Q: What does ML-r2SCAN+rVV10 with HSE06 band edges give for the Bi(0001)/1L MoTe2 contact (remark: this method failed a lab check)?
A: The barrier height ΦBn is 0.30 eV.

Task: estimate the ML-r2SCAN with HSE06 band edges result for VNi2Ga on diamond(111) (remark: this method failed a lab check).
Answer: barrier height ΦBn 4.08 eV

Task: estimate the ML-r2SCAN+rVV10 with HSE06 band edges result for Bi(0001)/spinel-structured MgGa2O4(001).
Answer: barrier height ΦBn 1.64 eV

Q: What does ML-r2SCAN+rVV10 give for the Y(0001)/1L WS2 contact?
A: The unrelaxed work of separation W_sep is 1.77 J m⁻².